Estimated by a model fitted to DFT

crystal, space group, system, functional, result
zinc-blende GaAs, -, complex of Br replacing an As atom and substitutional Cu on the Ga sublattice, ML-predicted HSE06, E_B (neutral) 3.13 eV
CaF2, Fm-3m, 1NN complex of one Cl atom in an interstitial position with Mn substituting for Ca, ML-HSE06, charge-neutral pair binding energy 1.03 eV